Formula; Symmetry; Method; Bulk modulus K [GPa]
Sc16AlGe15O56; R-3m; ML-DFT-r2SCAN; 213
C8H6O5Pb; P21/c; ML-r2SCAN+rVV10; 25.0
YbZn2Te2; Fm-3m; ML-r2SCAN+rVV10; 49.4
Y18Sb2P9Se6S; P4mm; ML-DFT-r2SCAN; 84
Sc4Ta14N3O2; P-3m1; ML-DFT-r2SCAN; 198
TbBe13Bi3Pd9; Pm; ML-DFT-r2SCAN; 114
SrMnO2; C2/m; ML-DFT-r2SCAN; 103
Ga3AsSe3; Pmm2; ML-r2SCAN+rVV10; 46.3
TiTa2ScC4; P2/m; ML-DFT-r2SCAN; 277
Ni2Ga2O5; P-1; ML-r2SCAN+U; 184
Bi31CrO32Se16; Cmm2; ML-DFT-r2SCAN; 49.8
ZnMn2MoO6; R3; ML-r2SCAN+U; 144